Estimated by a model fitted to DFT

## tetragonal Ga2AsP(001) [zincblende (100)]/hexagonal WS2(0001)
ML-r²SCAN+rVV10 results
interfacial work of separation: 0.3 J m-2

## P63/mmc Re(0001) on P63/mmc Hf3Al3C5(0001)
ML-r²SCAN+rVV10 results
interfacial work of separation: 3.7 J m-2

## cubic LaZn(110)/cubic TbNiSb(110)
ML-r²SCAN+rVV10 results
remark: this method failed a lab check: work of separation
interfacial work of separation: 2.1 J m-2

## orthorhombic SrSn(010)/M-LiTa3O8(110)
ML-r²SCAN+rVV10 results
remark: this method failed a lab check: work of separation
interfacial work of separation: 1 J m-2

## trigonal Ta2C(10-10)/rhombohedral MnTiO3(10-14)
ML-r²SCAN+rVV10 results
remark: this method failed a lab check: work of separation
interfacial work of separation: 2.6 J m-2

## Imma BaPbO3(121) on Fm-3m ZrO2(110)
ML-r²SCAN+rVV10 results
interfacial work of separation: 2 J m-2

## cubic AlSb(110)/orthorhombic Sc2Se3(001)
ML-r²SCAN+rVV10 results
interfacial work of separation: 0.5 J m-2

## cubic NaCl(100)/rhombohedral NdAlO3(01-12)
ML-r²SCAN+rVV10 results
interfacial work of separation: 0.7 J m-2

## tetragonal FeNi(100)/tetragonal TaO2(100)
ML-r²SCAN+rVV10 results
interfacial work of separation: 1.9 J m-2

## Pm-3m ErMg(111) on P6/mmm La10Si8O3(10-10)
ML-r²SCAN+rVV10 results
interfacial work of separation: 2 J m-2

## rhombohedral MgTiO3(0001)/cubic CaF2(111)
ML-r²SCAN+rVV10 results
interfacial work of separation: 0.6 J m-2

## interface between Al(111) and Ta3N5(110)
ML-r²SCAN+rVV10 results
remark: this method failed its lab check
interfacial work of separation: 1.3 J m-2

## hexagonal Re(10-10)/hexagonal GaN(11-20)
ML-r²SCAN+rVV10 results
remark: this method failed a lab check: work of separation
interfacial work of separation: 2.8 J m-2

## cubic Ni3Ge(110)/cubic FeSi(110)
ML-r²SCAN+rVV10 results
remark: this method failed a lab check: work of separation
interfacial work of separation: 4.6 J m-2

## trigonal SrMg2N2(0001)/rhombohedral RbErO2(0001)
ML-r²SCAN+rVV10 results
interfacial work of separation: 0.2 J m-2

## cubic NbO(100)/tetragonal AgGaSe2(101)
ML-r²SCAN+rVV10 results
remark: this method failed a lab check: work of separation
interfacial work of separation: 2.2 J m-2

## hexagonal TaSi2(0001)/hexagonal MoSe2(0001)
ML-r²SCAN+rVV10 results
remark: this method failed a lab check: work of separation
interfacial work of separation: 0.7 J m-2

## Fm-3m YH2(111) on P3221 CaIr2P2(10-10)
ML-r²SCAN+rVV10 results
remark: this method failed a lab check: work of separation
interfacial work of separation: 1.6 J m-2

## tetragonal Hf5Te4(100)/tetragonal RbAgO(110)
ML-r²SCAN+rVV10 results
remark: this method failed a lab check: work of separation
interfacial work of separation: 0.6 J m-2

## I4/mmm Mn2Au(103) on I41/amd Sn(110)
ML-r²SCAN+rVV10 results
interfacial work of separation: 1.9 J m-2

## scheelite CaWO4(112)/monoclinic NdCuS2(001)
ML-r²SCAN+rVV10 results
interfacial work of separation: 1.1 J m-2

## interface between La(001) and SrHfO3(001)
ML-r²SCAN+rVV10 results
remark: this method failed a lab check: a work of adhesion's change between two substrates
interfacial work of separation: 1.4 J m-2

## tetragonal Sr4P2O(110)/rhombohedral RbHoS2(0001)
ML-r²SCAN+rVV10 results
interfacial work of separation: 0.8 J m-2

## hexagonal Sr(10-10)/chalcopyrite CuAlTe2(110)
ML-r²SCAN+rVV10 results
remark: this method failed a lab check: work of separation
interfacial work of separation: 1.4 J m-2

## R-3m B6O(01-12) on F-43m BeSe(100)
ML-r²SCAN+rVV10 results
interfacial work of separation: 2.9 J m-2

## orthorhombic K2Se3(110)/trigonal Pr2O3(0001)
ML-r²SCAN+rVV10 results
interfacial work of separation: 0.7 J m-2

## Pm-3m Cu3Au(100) on Fm-3m TbTe(100)
ML-r²SCAN+rVV10 results
interfacial work of separation: 1.8 J m-2

## hexagonal Ti(10-11)/orthorhombic PtGe(001)
ML-r²SCAN+rVV10 results
interfacial work of separation: 3.9 J m-2

## cubic BaSnO3(110)/cubic InP(100)
ML-r²SCAN+rVV10 results
interfacial work of separation: 1.4 J m-2

## interface between Ta(110) and RuO2(100)
ML-r²SCAN+rVV10 results
remark: this method has passed no lab check, and failed one on pairs that react
interfacial work of separation: 5.2 J m-2

## cubic Ti2C(100)/D03 LaMg3(100)
ML-r²SCAN+rVV10 results
interfacial work of separation: 1.8 J m-2

## CuZn(110) on YF3(001) (β-YF3 structure)
ML-r²SCAN+rVV10 results
remark: this method failed a lab check: a work of adhesion's change between two substrates
interfacial work of separation: 0.6 J m-2